Values estimated by a neural network for known or invented materials (not calculations).

Calculations on the a-Mg0.6Er0.4O1.2/Si insulator-semiconductor interface with ML-r2SCAN with hybrid band edges (remark: a learned potential made the glass; this method failed a lab check; 4f levels left out) yield an electron barrier height of 1.52 eV.

Calculations on SrY10In3Pd3O9 [Cm, No. 8] with ML-r²SCAN yield a Drude plasma energy ħΩ_p of 2.24 eV.

Calculations on TaAs(001) deposited on cubic HfO2(111) with ML-r2SCAN+rVV10 with HSE06 band edges (remark: this method failed a lab check) yield an electron Schottky barrier of 1.33 eV.

With ML-r²SCAN, we obtain for TbNi2Al [P63/mmc, No. 194] a formation energy from the elements of -0.56 eV/atom.

Calculations on the (10-14) surface of Ta5Te11 [R-3m] with ML-r2SCAN+rVV10 yield a surface energy γ of 0.29 J m-2.

Calculations on the (10-14) face of V24GaNi8Rh [R-3m, No. 166] with ML-r²SCAN yield an E_vac − E_F of 4.00 eV.

With ML-r2SCAN+U, we obtain for the neutral V_O defect in WSO6 [R-3, No. 148] (O-rich) a formation energy E_f of 1.84 eV.

With ML-r²SCAN, we obtain for Ba2Pt6GeB [R-3m, No. 166] a formation energy from the elements of -0.70 eV/atom.

With ML-r2SCAN+rVV10 with HSE06 band edges, we obtain for the BiOF(001)/InP(111)B interface a VBM of BiOF relative to InP of -2.98 eV.

With ML-r2SCAN with hybrid band edges, we obtain for the a-Si0.6Lu0.4O1.8/GaN insulator-semiconductor interface (remark: a learned potential made the glass; this method failed a lab check) an electron barrier height of 3.05 eV.

Calculations on TaGeAsIr3 [R32] with ML-r²SCAN yield a shear modulus G of 70 GPa.

With ML-HSE06, we obtain for RbTl4Al5Ge5O20 [P-4, No. 81] a high-frequency dielectric constant of 2.85.

Calculations on the (10-2) surface of Mg9Sb3Te2N6 [Pm] with ML-r2SCAN+rVV10 yield a surface energy γ of 0.72 J m-2.

With ML-HSE06, we obtain for ZnSbF5 [Cc, No. 9] a high-frequency dielectric constant of 2.47.

With ML-r2SCAN with HSE06 band edges, we obtain for the In_Zn defect in zinc thioindate [Cccm, No. 66] (remark: further charges may be stable) a (0/+1) defect level above the top of the valence band of 2.51 eV.

With an ML model of a dielectric-dependent hybrid+SOC, we obtain for CaZr0.5Sn0.5O3/PbSn0.25Ti0.75O3 on KNb0.75Sb0.25O3(001) (remark: this method failed a lab check) a CBM of PbSn0.25Ti0.75O3 relative to CaZr0.5Sn0.5O3 of -2.47 eV.